# Machine-learning estimates for real and hypothetical materials (not simulated directly)

- Ni4ZrGeO8 [P3m1], (0001) facet: an ML model of the study of adsorption in HSE06+D4 (starting from r2SCAN's structures) E_ads of H2O (HSE06+D4) -1.21 eV
- Y4AlSe3 [Cmmm], (201) surface: an ML model of the study of adsorption in HSE06+D4 (starting from r2SCAN+rVV10's structures) adsorption energy of sulfur from HSE06 with the D4 dispersion correction -2.40 eV
- SnGe23 [Pm-3n], (111) facet: ML-RPBE DFT-RPBE adsorption energy E_ads of C 3.58 eV
- V2TcAl [Fm-3m], (110) surface: an ML model of the study of adsorption in HSE06 (starting from r2SCAN's structures) HSE06 ΔE_ads(N) -2.11 eV
- Ba6ZrO8 [I4/mmm], (211) surface: ML-RPBE RPBE-calculated adsorption energy E_ads for CH3 1.08 eV
- CuSO4 [P2/c], (110) facet: ML-DFT-r2SCAN DFT-r2SCAN adsorption energy of atomic fluorine 1.60 eV
- YbPtMoGa [Cmc2_1], (010) facet: ML-RPBE DFT-RPBE adsorption energy E_ads of H -0.33 eV
- Pr12In5Sb9 [P31m], (2-1-13) facet: an ML model of the study of adsorption in HSE06 (starting from r2SCAN's structures) HSE06 ΔE_ads(O) -1.65 eV
- NiRh2O4 [Imma], (011) surface: ML-DFT-r2SCAN DFT-r2SCAN adsorption energy of atomic chlorine -1.51 eV
- CaBi2MnO6 [R3], (0001) facet: ML-DFT-r2SCAN DFT-r2SCAN adsorption energy of atomic oxygen 2.35 eV
- ScAl2Sn [P4/mmm], (111) facet: ML-RPBE DFT-RPBE adsorption energy E_ads of O -1.45 eV
- ZnAl2SiN4 [P-6c2], (0001) surface: ML-RPBE DFT-RPBE adsorption energy E_ads of H -0.49 eV